Predictions of a model fitted to DFT for possibly hypothetical materials (not simulated directly):

[ML-r²SCAN+rVV10] Cu2CaSiSe4 (I-4): formation energy per atom = -0.7 eV per atom
[ML-r²SCAN+rVV10] Sr2PdH4 (P21/m): formation energy per atom = -0.6 eV per atom